# Machine-learning estimates for possibly hypothetical materials (not first-principles results)

trigonal MgZnNiPt₃O₉ (space group P3); ML-r²SCAN+U; modulus of rigidity (G) 75 GPa
Ti₃Pd₅/InGaP₂(110) Schottky contact; ML-r²SCAN; interfacial energy σ 0.07 J m⁻²
orthorhombic Cs₂CoS₂ (space group Ibam); ML-r²SCAN+rVV10; predicted energy band gap 1.52 eV
CH10ScFN2O6P2 (space group Cmcm); ML-r²SCAN+rVV10; m_e* 6.8 m₀
orthorhombic Ba₂MgS₃ (space group Pnma), Fᵢ; an ML model of the study of a defect (r²SCAN+rVV10, against HSE06's band edges) (remark: further charges may be stable); energy of formation of the defect with the Fermi energy at the gap centre, in the growth limit that favours it 1.05 eV
Au3AsS3 (space group R3c), interstitial As; ML-r²SCAN+rVV10 with HSE06 band edges (remark: further charges may be stable); transition level ε(0/1+) measured from the VBM 1.09 eV
Rb3NaP2O6F2 (space group P-3m1), (10-10) surface, from the bulk band edges; ML-r²SCAN; IP 4.73 eV
amorphous Ge₀.₁Te₀.₂₈Se₀.₅₂S₀.₁; ML-r²SCAN (remark: a learned potential made the glass); static relative permittivity 14.8
TiTaS (space group P4/nmm); ML-r²SCAN+rVV10; plasma energy 3.96 eV
Ag₄SiO₄(101) contacted by LaMg₃(111); ML-r²SCAN+rVV10 with HSE06 band edges (remark: this method failed a lab check); E_c − E_F at the interface 0.22 eV
tetragonal MgCd₂BeTe₄ (space group I-4); ML-r²SCAN+rVV10 (remark: without LO-TO splitting); highest Γ-point phonon frequency 414 cm^-1
orthorhombic Mg₅Ag (space group Amm2); ML-r²SCAN, quasi-harmonic to first order; mean linear thermal expansion coefficient at 300 K from r2SCAN 20.6 ×10⁻⁶ K⁻¹
triclinic C₉H₁₆CuN₂O₇ (001) surface (space group P-1), from the bulk band edges; ML-r²SCAN+rVV10; IP 5.42 eV
orthorhombic ZnIn₂GeO₆ (space group Ibca); ML-r²SCANh (remark: without LO-TO splitting); highest Γ-point phonon frequency 735 cm^-1
trigonal Sr₃Se (space group P3); ML-r²SCAN+rVV10; E_f -1.08 eV/atom
NaCl-type copper(II) oxide (110) surface, from the bulk band edges; ML-r²SCAN+U; IP 5.54 eV